Machine-learning estimates, not calculations

| Crystal | Symmetry | System | Theory | Result |
|---|---|---|---|---|
| rutile TiO2 | P42/mnm | Mg on Ti's site next to Si on Ti's site | surrogate HSE06 | binding energy (positive if they attract) (Mg_Ti(0) + Si_Ti(0) → Mg_Ti–Si_Ti(0)) 0.43 eV |
| beta-Ga2O3 | C2/m | Te on O's site next to Zn on Ga's site | surrogate HSE06 | binding energy (positive if they attract) (Te_O(+4) + Zn_Ga(+1) → Te_O–Zn_Ga(+5)) 2.79 eV |
| zinc-blende GaAs | F-43m | interstitial Fe next to interstitial Mn | ML-HSE06 | binding energy (positive if they attract) (Fe_i(+1) + Mn_i(+2) → Fe_i–Mn_i(+3)) -0.27 eV |
| monoclinic HfO₂ | - | nitrogen-lutetium pair (Nᵢ–Lu_Hf) | ML-HSE06 | binding energy (positive if they attract) (between neutral defects) 2.58 eV |
| monoclinic Ga1 In1 O4 Zn1 | P2/m, monoclinic | indium-silver pair (In_O–Ag_Zn), alloy with ordered site occupancy | ML-predicted HSE06 | binding energy (positive if they attract) (Fermi level at the conduction band's bottom) 0.07 eV |
| zinc-blende InP | - | phosphorus-rhenium pair (Pᵢ–Re_In) | ML-estimated HSE06 | binding energy (positive if they attract) (between neutral defects) 1.49 eV |
| sphalerite (ZnS) | - | zinc-carbon pair (Znᵢ–C_S) | ML-estimated HSE06 | binding energy (positive if they attract) (C_S(-2) + Zn_i(+2) → C_S–Zn_i(0)) 2.88 eV |
| wurtzite ZnO | P6₃mc, hexagonal | chromium-indium pair (Crᵢ–In_Zn) | estimated HSE06 | binding energy (positive if they attract) (In_Zn(+1) + Cr_i(+2) → In_Zn–Cr_i(+3)) -1.09 eV |
| wurtzite GaN | P63mc | Ba on Ga's site next to Mo on Ga's site | ML-predicted HSE06 | binding energy (positive if they attract) (Fermi level at the valence band's top) -0.15 eV |
| alpha-quartz SiO2 | P3221 | S on O's site next to Y on Si's site | estimated HSE06 | binding energy (positive if they attract) (S_O(0) + Y_Si(0) → S_O–Y_Si(0)) 2.06 eV |
| 4H-SiC | P6₃mc, hexagonal | nitrogen-aluminum pair (N_C–Al_C) | ML-HSE06 | binding energy (positive if they attract) (Al_C(+1) + N_C(+1) → Al_C–N_C(+2)) 0.02 eV |
| wurtzite AlN | - | germanium-arsenic pair (Ge_Al–As_N) | surrogate HSE06 | binding energy (positive if they attract) (Fermi level at the conduction band's bottom) 0.9 eV |
| cubic ZnSe | - | calcium-calcium pair (Ca_Zn–Ca_Zn) | ML-estimated HSE06 | binding energy (positive if they attract) (Fermi level at the valence band's top) -0.04 eV |
| monoclinic ZrO₂ | P2₁/c, monoclinic | chlorine-beryllium pair (Cl_O–Be_Zr) | surrogate HSE06 | binding energy (positive if they attract) (Fermi level at the conduction band's bottom) 1.79 eV |
| diamond cubic Si | Fd3̄m, cubic | nickel-chlorine pair (Niᵢ–Clᵢ) | ML-HSE06 | binding energy (positive if they attract) (Cl_i(+1) + Ni_i(0) → Cl_i–Ni_i(+1)) 0.27 eV |
| cubic Y2O3 | Ia-3 | Ba on Y's site next to P on Y's site | surrogate HSE06 | binding energy (positive if they attract) (between neutral defects) 3.07 eV |
| tetragonal Hf1 O4 Si1 | I4₁/amd, tetragonal | rhenium-silver pair (Re_Hf–Ag_Si) | estimated HSE06 | binding energy (positive if they attract) (between neutral defects) 5.59 eV |
| alpha-Al₂O₃ | R3̄c, rhombohedral | zirconium-sulfur pair (Zr_Al–S_O) | ML-predicted HSE06 | binding energy (positive if they attract) (Fermi level at the valence band's top) -1.08 eV |
| alpha-quartz GeO2 | P3121 | C on O's site next to Sn on Ge's site | estimated HSE06 | binding energy (positive if they attract) (C_O(0) + Sn_Ge(0) → C_O–Sn_Ge(0)) 0.16 eV |
| tetragonal O4 Si1 Zr1 | I4₁/amd, tetragonal | yttrium-titanium pair (Y_Si–Ti_Si) | ML-estimated HSE06 | binding energy (positive if they attract) (Fermi level at mid-gap) 0.12 eV |
| h-BN | P6₃/mmc, hexagonal | tantalum-calcium pair (Ta_B–Ca_B) | ML-predicted HSE06 | binding energy (positive if they attract) (Ca_B(-1) + Ta_B(+1) → Ca_B–Ta_B(0)) 1.85 eV |
| romarchite (SnO) | - | beryllium-gallium pair (Beᵢ–Ga_Sn) | ML-estimated HSE06 | binding energy (positive if they attract) (Fermi level at the valence band's top) 0.52 eV |
| zinc-blende GaP | F-43m | Fe on Ga's site next to Sc on Ga's site | ML-estimated HSE06 | binding energy (positive if they attract) (Fe_Ga(-1) + Sc_Ga(0) → Fe_Ga–Sc_Ga(-1)) 0.07 eV |
| monoclinic Hf1 O4 Zr1 | Pc, monoclinic | cadmium-cadmium pair (Cd_Zr–Cd_Hf), alloy with ordered site occupancy | surrogate HSE06 | binding energy (positive if they attract) (Fermi level at mid-gap) -0.46 eV |